Rough figures, taken from calculations and perturbed at random

monoclinic HfO2, one W atom in place of a host Hf atom and H at an interstitial site on neighbouring sites; approximate HSE06; binding energy (positive if they attract) (W_Hf(0) + H_i(-1) → W_Hf–H_i(-1)) 0.31 eV
3C-SiC, missing Si atom; approximate HSE06 (remark: v_Si can rearrange into a lower defect); thermodynamic 0/-1 level above the valence band 1.04 eV